Surrogate-model predictions

[ML-estimated DFT-HSE06] monoclinic HfO2 (P21/c), carbon–cobalt defect pair (C_O–Co_i): binding energy Eb for neutral defects (energy cost of separating the pair) = 3.17 eV